amorphous Ge14In9S77 | ML-DFT-r2SCAN (remark: a learned potential made the glass) | static k value 7.6
amorphous Zr63Nb37 oxide | ML-DFT-r2SCAN (remark: a learned potential made the glass) | static k value 23.8
non-crystalline Al0.47Si0.46Zr0.07ON0.51 | ML-DFT-r2SCAN (remark: a learned potential made the glass) | static k value 8.6
non-crystalline SiO2-Al2O3-B2O3 (25.4 mol% Al2O3 and 19.6 mol% B2O3, balance SiO2) | ML-DFT-r2SCAN (remark: a learned potential made the glass) | static k value 4.78